Estimated by a model fitted to DFT

TaN(10-11) (P-62m) deposited on PrCd(100) (Pm-3m) | ML-estimated r²SCAN+rVV10 | work of separation 2.8 J/m²
GeO2(01-11) (P3121) deposited on Ag2BaSnSe4(001) (I222) | ML-estimated r²SCAN+rVV10 | work of separation 1 J/m²
CuAu(110) (P4/mmm) deposited on CdTe(110) (F-43m) | ML-estimated r²SCAN+rVV10 (remark: this method failed a lab check: work of separation) | work of separation 1 J/m²
Pm-3m HfRu(110) on F-43m GaAs(110) | ML-estimated r²SCAN+rVV10 (remark: this method failed a lab check: work of separation) | work of separation 2.61 J/m²
Pnna SnWO4(010) on Cmc21 Gd3GaO6(110) | ML-estimated r²SCAN+rVV10 | work of separation 0.84 J/m²
Au(111) in contact with TiAl-terminated Ti3AlC(111) (antiperovskite structure) | ML-estimated r²SCAN+rVV10 (remark: this method has passed no lab check, and failed one on pairs that react) | work of separation 3.47 J/m²
Pm-3m RuAl(100) on I4/mmm BaO2(110) | ML-estimated r²SCAN+rVV10 (remark: this method failed a lab check: work of separation) | work of separation 2.18 J/m²
CuAlTe2(110) (I-42d) deposited on CdSnP2(110) (I-42d) | ML-estimated r²SCAN+rVV10 | work of separation 1.32 J/m²
P4/mmm FePt(001) on I4/mmm Ca4Bi2O(001) | ML-estimated r²SCAN+rVV10 (remark: this method failed a lab check: work of separation) | work of separation 1.5 J/m²
TiAl(110) (P4/mmm) deposited on V3B2(110) (P4/mbm) | ML-estimated r²SCAN+rVV10 | work of separation 4.5 J/m²
Cu3VSe4(110) (P-43m) deposited on WS2(0001) (P63/mmc) | ML-estimated r²SCAN+rVV10 | work of separation 0.43 J/m²
Ca(001) in contact with Li2O(110) (antifluorite structure) | ML-estimated r²SCAN+rVV10 (remark: this method failed a lab check: a work of adhesion's change between two substrates) | work of separation 0.76 J/m²
Cmcm ScGe(001) on Cmc21 Gd3GaO6(110) | ML-estimated r²SCAN+rVV10 (remark: this method failed a lab check: work of separation) | work of separation 1.52 J/m²
In(001) (I4/mmm) deposited on ErAs(100) (Fm-3m) | ML-estimated r²SCAN+rVV10 | work of separation 0.84 J/m²
Al3Sc(111) in contact with TiO2-terminated BaTiO3(001) (cubic perovskite structure) | ML-estimated r²SCAN+rVV10 (remark: this method failed a lab check: a work of adhesion's change between two substrates) | work of separation 1.81 J/m²
Ba2ZrO4(001) (I4/mmm) deposited on KZnF3(100) (Pm-3m) | ML-estimated r²SCAN+rVV10 | work of separation 2.13 J/m²